# Values estimated by a neural network

trigonal Sn₂Al₂Au₄Pb₃ (No. 164) was studied in ML-r²SCAN, where its resistivity times mean free path along best axis equals 13 ×10⁻¹⁶ Ω m².
hexagonal In₃IrBa₂ (No. 194) was studied in ML-r²SCAN, where its resistivity times mean free path along best axis equals 20 ×10⁻¹⁶ Ω m².
orthorhombic ZnIrRhSc (No. 47) was studied in ML-r²SCAN, where its resistivity times mean free path along best axis equals 11 ×10⁻¹⁶ Ω m².
Within ML-r²SCAN, monoclinic InPtSr₃ (No. 12) is found to have a resistivity times mean free path along best axis of 25 ×10⁻¹⁶ Ω m².
Ba3Mn6Ga2Ge (C2221) was studied in ML-r²SCAN, where its resistivity times mean free path along best axis equals 47 ×10⁻¹⁶ Ω m².
orthorhombic AgCu₂Rh (No. 47) was studied in ML-r²SCAN, where its resistivity times mean free path along best axis equals 8 ×10⁻¹⁶ Ω m².
orthorhombic U₃GeSb (No. 63) was studied in ML-r²SCAN, where its resistivity times mean free path along best axis equals 29 ×10⁻¹⁶ Ω m².
orthorhombic In₆AlMg₅ (No. 71) was studied in ML-r²SCAN, where its resistivity times mean free path along best axis equals 9 ×10⁻¹⁶ Ω m².